Machine-learning estimates for possibly hypothetical materials

With ML-r2SCAN with HSE06 band edges, we obtain for interstitial C in SiC in R3m (in the growth that favours it most) (remark: further charges may be stable) a formation energy with Fermi level in mid gap of 6.24 eV. Calculations on Hf on Dy's site in CsDyO2 in R-3m (in the growth that favours it most) with ML-r2SCAN with HSE06 band edges (remark: further charges may be stable) yield a formation energy with Fermi level in mid gap of -0.80 eV. With ML-r2SCAN with HSE06 band edges, we obtain for a Zr atom occupying a La lattice site in La3SbO3 in C2/m (at the chemical potential limit most favorable to the defect) (remark: further charges may be stable) a formation energy with Fermi level in mid gap of 1.11 eV. With ML-r2SCAN with HSE06 band edges, we obtain for Y vacancy in Y3PO4 in P63 (in the growth that favours it most) (remark: further charges may be stable) a formation energy with Fermi level in mid gap of 1.69 eV. With an ML model of the study of a defect (r2SCAN, against HSE06's band edges), we obtain for a Li atom occupying a Mg lattice site in Mg2GeO4 in Pnma (remark: further charges may be stable) a defect's formation energy in mid-gap, under the growth that favours it of 0.70 eV. Calculations on an O atom occupying an As lattice site in BiAsTe3 in R3m (at the chemical potential limit most favorable to the defect) with ML-r2SCAN+rVV10 with HSE06 band edges (remark: further charges may be stable) yield a formation energy with Fermi level in mid gap of 1.13 eV. With an ML model of the study of a defect (r2SCAN, against HSE06's band edges, with one trapped carrier's self-interaction removed), we obtain for interstitial Pt in SiO2 in C2/c (remark: further charges may be stable) a defect's formation energy in mid-gap, under the growth that favours it of 5.02 eV. Calculations on a Mg atom occupying a Lu lattice site in BiLuO3 in Pnma (at the chemical potential limit most favorable to the defect) with ML-r2SCAN with HSE06 band edges (remark: further charges may be stable) yield a formation energy with Fermi level in mid gap of -0.47 eV. Calculations on interstitial Ca in NiCa2O2 in I41/amd (in the growth that favours it most) with ML-r2SCAN with HSE06 band edges (remark: further charges may be stable) yield a formation energy with Fermi level in mid gap of 4.96 eV. Calculations on an Au atom occupying a S lattice site in HgS in F-43m (at the chemical potential limit most favorable to the defect) with ML-r2SCAN+rVV10 with HSE06 band edges (remark: further charges may be stable) yield a formation energy with Fermi level in mid gap of 0.73 eV. With ML-r2SCAN with HSE06 band edges, we obtain for a Sm atom occupying a Hf lattice site in Hf3Ba4O10 in I4/mmm (at the chemical potential limit most favorable to the defect) (remark: further charges may be stable) a formation energy with Fermi level in mid gap of 0.19 eV. With ML-r2SCAN with HSE06 band edges, we obtain for a Zr self-interstitial in SnZr3O8 in P2 (at the chemical potential limit most favorable to the defect) (remark: further charges may be stable) a formation energy with Fermi level in mid gap of 2.53 eV.